Surrogate-model predictions

[ML-r2SCAN+rVV10] Rh(100)/TaMoN(001) junction: work of separation = 3.2 J/m²
[ML-r2SCAN+rVV10] Hf(0001)/CrB4(101) junction: work of separation = 5.2 J/m²
[ML-r2SCAN+rVV10] FePt(101)/NbAu2(10-10) junction: work of separation = 5.1 J/m²
[ML-r2SCAN+rVV10] VRh3(111)/LaPt2(111) junction: work of separation = 3.7 J/m²